# Predictions of a model fitted to DFT for known or invented materials (not simulated directly)

crystal  symmetry  method  interband imaginary permittivity ε″ at 2 eV
Y3Al7Zn4  C2/m  ML-r²SCAN  28.4
Ca3Ag2Cu  P4/mmm  ML-r²SCAN  7.9